To the reader: each result here is what a machine-learned model estimates the named functional would give, not a calculation or measurement. Some random noise has been added.

For a system consisting of W(110) in contact with orthorhombic perovskite-type YAlO3(010) across an interface containing P at 4.6 atoms per nm² (remark: this method failed a lab check: a work of adhesion's change between two substrates), the ML-predicted r2SCAN+rVV10 relaxed separation work is 1.74 J/m².
ML-predicted HSE06 | the nearest-neighbour pair of one Ru atom adsorbed on the sheet and one vanadium atom in place of a host W atom in monolayer WSe2 | defect-pair binding energy (all species neutral, positive for attraction) | about 2.58 eV
Within the ML-predicted HSE06 approximation, the binding energy for Cu on the Si sublattice next to B on the Si sublattice in SiGe, ordered as zinc blende (the real alloy is random) (remark: all defects neutral) takes the value 0.3 eV.
For a system consisting of an interstitial B atom where Sr (fcc) meets Si(001) (remark: an idealized interface), the ML-predicted r2SCAN dopant segregation energy (best interface site relative to the semiconductor interior, negative if the interface is preferred) is -2.37 eV.
The interfacial work of separation (both surfaces relaxed, impurity retained by the one that binds it more strongly) obtained with ML-predicted r2SCAN+rVV10 for the interface between TiN(001) and Hf-ended SrHfO3(101) (orthorhombic perovskite structure) containing 10.5 atoms of N per square nanometre (remark: this method failed a lab check: a work of adhesion's change between two substrates) is 0.3 J/m2.
System: substitutional Sb on the P site next to the B_i defect in GaP (remark: all defects neutral); functional: ML-predicted HSE06; defect-defect binding energy: about 0.7 eV.
In this work, the binding energy (cost of moving the two defects far apart, all species neutral) for GeO2 (P42/mnm) containing Mo at an interstitial site and Br at a site normally held by O as nearest neighbours at the ML-predicted HSE06 level is -0.8 eV.
If you need the defect-pair binding energy (all species neutral, positive for attraction) for the Si-on-W substitution immediately neighbouring a single Hf interstitial in bulk 2H-WS2, ML-predicted HSE06 gives 2.02 eV.
We consider an interstitial Ru atom held at a dopant-vacancy complex of composition Te4V in Si, for which the ML-predicted HSE06 attachment energy (one extra neutral interstitial joining a neutral cluster, positive if bound) is 0.5 eV.
With the ML-predicted HSE06 functional, the defect binding energy (pair and separate parts all uncharged, positive means bound) for one Cr atom in place of a host Te atom directly beside C at a site normally held by Mo in monolayer MoTe2 works out to 2.9 eV.
If ML-predicted HSE06 is used for Si containing one Ta atom in place of a host Si atom and Hf at an interstitial site as nearest neighbours, the resulting binding energy (drop in energy from two distant neutral defects to one neutral pair) is 1.5 eV.
In the ML-predicted HSE06 description of a vacancy decorated with two As and two Be on adjacent substitutional sites in Ge (remark: all defects neutral), the overall binding energy is about 4.3 eV.
[ML-predicted r2SCAN+rVV10] The work of separation (relaxed separated slabs minus the joined interface, per unit area, with the impurity on its preferred side) for Sc(0001) in contact with TaN-ended TaN(0001) (ε-TaN structure) across an interface containing F at a coverage of 0.43 ML (remark: this method has passed no lab check, and failed one on pairs that react) is about 4.3 J/m2.
Note on the Na interstitial added to a vacancy decorated with one P on adjacent substitutional sites in Ge: incremental binding energy (separate cluster and interstitial minus the combined complex, all neutral) with ML-predicted HSE06 is 1.56 eV.
Estimated work of adhesion (energy per area to part the interface into relaxed surfaces, leaving the impurity where the energy is lower) for the In(101)/TaN(10-10) (tungsten carbide structure) stack with N at an areal density of 8.9 nm^-2 between the layers (remark: this method has passed no lab check, and failed one on pairs that react) (ML-predicted r2SCAN+rVV10): about 1.2 J/m2.
